Formula; Method; Density [g cm⁻³]
amorphous Ge18As6Te49S27; an ML model of a learned potential; 4.49
glassy silicon-antimony-selenium (7 at.% Si, 15 at.% Sb and 78 at.% Se); an ML model of a learned potential; 4.39
amorphous Ta56As33Sr11 oxynitride with 8% N; an ML model of a learned potential; 5.78
glassy silicon-arsenic-tellurium (20 at.% Si, 33 at.% As and 47 at.% Te); an ML model of a learned potential; 4.62
amorphous Si98Al2 oxide; an ML model of a learned potential; 2.18
glassy Si26.1La10.1Sc1.1O50.2N12.5; an ML model of a learned potential; 3.74
glassy germanium-arsenic-selenium (78 at.% Ge, 13 at.% As and 9 at.% Se); an ML model of a learned potential; 4.87
amorphous As12Ge5Ga7S76; an ML model of a learned potential; 2.54
glassy germanium-silicon-tellurium-sulfur (22 at.% Ge, 22 at.% Si, 3 at.% Te and 53 at.% S); an ML model of a learned potential; 2.45
amorphous Sr54Si28Al18 oxynitride with 23% N; an ML model of a learned potential; 3.82
amorphous Ge36As14S50; an ML model of a learned potential; 3.38
glassy Si-Al-Ti-O (cation ratio Si:Al:Ti = 68:27:5); an ML model of a learned potential; 2.31
glassy Si-Ti-Sc-O (cation ratio Si:Ti:Sc = 61:33:6); an ML model of a learned potential; 2.69
amorphous Sb28Si8As40Se24; an ML model of a learned potential; 4.89
amorphous Ta54Sc26La16Si4 oxide; an ML model of a learned potential; 6.09
glassy gallium-germanium-tellurium (6 at.% Ga, 20 at.% Ge and 74 at.% Te); an ML model of a learned potential; 5.34
amorphous Ga47La41Si12 oxide; an ML model of a learned potential; 4.99
amorphous Si64Ta25La11 oxide; an ML model of a learned potential; 3.91
glassy gallium-yttrium-tellurium-selenium (15 at.% Ga, 5 at.% Y, 67 at.% Te and 13 at.% Se); an ML model of a learned potential; 5.38
glassy Si-Sc-Y-O (cation ratio Si:Sc:Y = 41:32:27); an ML model of a learned potential; 3.64
amorphous Ge0.94Ti0.04Y0.02O1.19N0.53; an ML model of a learned potential; 3.84
glassy Mg-Si-Al-O (cation ratio Mg:Si:Al = 39:37:24); an ML model of a learned potential; 2.66
glassy Si23.1Mg15.4Sc4.3O36.1N21.2; an ML model of a learned potential; 2.89
glassy Te-Ta-O (cation ratio Te:Ta = 75:25); an ML model of a learned potential; 5.16